Formula	Symmetry	Case	Functional	EA [eV]
SnP7	P21/c	(12-1) surface, from the bulk band edges	ML-HSE06	4.00
Mn4Ni3HgBr6Cl18	R-3	(01-12) facet, from the bulk band edges	ML-HSE06	6.17
scandium fluoride	P4/mbm	(110) facet, from the bulk band edges	ML-HSE06	3.91
Cs2CeBi2S6	C2/m	(001) facet, from the bulk band edges	ML-r²SCAN+rVV10	1.94
SnPSe	Pnma	(011) surface, from the bulk band edges	ML-HSE06	4.14
As2F7	P2_1/m	(10-1) facet, from the bulk band edges	ML-HSE06	3.07
Ca2SiS4	Pnma	(100) surface, from the bulk band edges	ML-r²SCAN+rVV10	3.03
MoTeSe	P6_3mc	(0001) facet, from the bulk band edges	ML-HSE06	3.87
calcium scandate	Pnma	(201) facet, from the bulk band edges	ML-HSE06	1.37
Zn2BeO3	Cmc21	(131) surface, from the bulk band edges	ML-HSE06	3.37
BAsO4	P21/c	(001) surface, from the bulk band edges	ML-r²SCAN	4.69
Cs3Zr7BF20	R-3c	(0001) facet, from the bulk band edges	ML-HSE06	1.84